Machine-learning estimates, not calculations

When Tc(10-10) deposited on LiPb(11-20) is calculated with ML-estimated r²SCAN+rVV10, the W_sep is 2.25 J m-2.
When P4/nmm HfSiS(001) on F-43m BAs(110) is calculated with ML-estimated r²SCAN+rVV10 (remark: this method failed a lab check: work of separation), the W_sep is 0.32 J m-2.
When Cu3Au(110) deposited on VRh3(111) is calculated with ML-estimated r²SCAN+rVV10, the W_sep is 3.47 J m-2.
When Ni2B(110) deposited on CaAgAs(10-10) is calculated with ML-estimated r²SCAN+rVV10 (remark: this method failed a lab check: work of separation), the W_sep is 2.92 J m-2.